Within ML-DFT (r2SCAN), the Hf-Zr-Sn-Rh compound HfZr$_8$Sn$_4$Rh$_6$ [Pmm2, #25] is found to have a 650 nm reflectance of 51 %.
LaSc3(BO3)4 [R32] was studied in ML-DFT (r2SCAN), where its constant-volume specific heat (Cv, 298 K) equals 0.62 kJ/(kg K).
Within ML-DFT (r2SCAN), the Ti-Ir-Cu-Zn compound TiIrCuZn [I$\bar{4}$m2, #119] is found to have a reflectance trough wavelength of 459 nm.
Within ML-DFT (r2SCAN), yttrium nickel arsenide (Y$_2$NiAs$_2$) [P6$_3$/mmc, #194] is found to have a ħω of the lowest plasmon of 16 eV.
Within ML-DFT (r2SCAN), scandium titanium tin nitride (ScTiSnN) [P6$_3$mc, #186] is found to have an interband contribution to ε$_2$ at 1.25 eV of 22.
Within ML-r2SCAN+U and HSE06, potassium lanthanum cobalt oxide (KLa$_4$CoO$_8$) [Cmmm, #65] is found to have a total infrared intensity of 11840 km/mol.
the Ba-Zn-Pd compound Ba$_3$ZnPd$_2$ [P2/m, #10] was studied in ML-DFT (r2SCAN), where its reflectance at the dip equals 37 %.
A neutral Ti vacancy (VTi) in titanium tantalum phosphide (TiTaP) [P4/nmm, #129] (Ti-rich) was studied in ML-DFT (r2SCAN), where its unrelaxed defect formation energy equals 2.7 eV.
a P6/mmm NbAu$_2$(10$\bar{1}$1)/F$\bar{4}$3m AlP(110) junction was studied in ML-r2SCAN+rVV10, where its interface dipole equals 0.1 eV.
Within ML-DFT (r2SCAN), Ba$_3$Sn$_{12}$GePt$_8$ [P4mm, #99] is found to have a single-crystal elastic constant C12 of 66 GPa.
C$_9$H$_7$FO$_2$Se [P$\bar{1}$, #2] was studied in ML-r2SCAN + SOC, where its k-linear spin-splitting coefficient of the valence band equals 0.000 eV Å.
Within ML-DFT (r2SCAN), Al8Cu4Er [I4/mmm, tetragonal] is found to have a transverse wave speed c$_T$ of 3.7 km/s.